A fitted model's guesses for materials that may not exist

[ML-r2SCAN+U] Ca₃SeO₆ in R-3: shear modulus = 54 GPa
[ML-r2SCAN+U+rVV10] BiSr₂O₃Cl in I2₁2₁2₁: shear modulus = 23.5 GPa
[ML-DFT-r2SCAN] NbErO₂ in P6₃/mmc: shear modulus = 100 GPa
[ML-r2SCAN+U] Cs₁₆MnTe₃Mo₁₂O₄₈ in Cc: shear modulus = 9.8 GPa
[ML-r2SCAN+rVV10] Ba2Hg5Sn3 in Ibam: shear modulus = 15.8 GPa
[ML-r2SCAN+rVV10] Ni₂Se₃ in Pbcn: shear modulus = 48.2 GPa
[ML-DFT-r2SCAN] CrInZnSe₄ in Imma: shear modulus = 31.3 GPa
[ML-DFT-r2SCAN] Al₂GaY₉ in P4/mmm: shear modulus = 32.3 GPa
[ML-DFT-r2SCAN] La2Y4Al6Ag45 in R-3m: shear modulus = 27.7 GPa
[ML-DFT-r2SCAN] AgY₄Li₃Se₂Te₆ in R-3m: shear modulus = 19.7 GPa
[ML-DFT-r2SCAN] Pt₇YGe₂ in I4/mmm: shear modulus = 60 GPa
[ML-DFT-r2SCAN] Y₄N₂S₃ in Pnnm: shear modulus = 43.8 GPa
[ML-DFT-r2SCAN] Sn₂PdCoSc₂ in P3m1: shear modulus = 49.1 GPa
[ML-r2SCAN+U] Al3Cr4Ge3Rh3O21 in Pma2: shear modulus = 114 GPa
[ML-DFT-r2SCAN] Sr8GaPtAu2 in P2/m: shear modulus = 10.9 GPa
[ML-DFT-r2SCAN] Zr₂Si₂C₅ in P-3m1: shear modulus = 122 GPa
[ML-r2SCAN+rVV10] InK₅S₄ in Pbca: shear modulus = 8.8 GPa
[ML-DFT-r2SCAN] Pd6CuAl in P4/mmm: shear modulus = 44.2 GPa
[ML-DFT-r2SCAN] NbNa₂CsO₄ in I-42m: shear modulus = 16.9 GPa
[ML-r2SCAN+U] V₂TiLiO₇ in P4/n: shear modulus = 39.9 GPa
[ML-DFT-r2SCAN] CsRbMgF4 in I4mm: shear modulus = 21.0 GPa
[ML-DFT-r2SCAN] Zn₈Pt₃Ta₁₉ in Cm: shear modulus = 84 GPa
[ML-DFT-r2SCAN] Zr₅Ge₃Te in Cmcm: shear modulus = 70 GPa
[ML-DFT-r2SCAN] In₂Ti₅ in Fm-3m: shear modulus = 47.7 GPa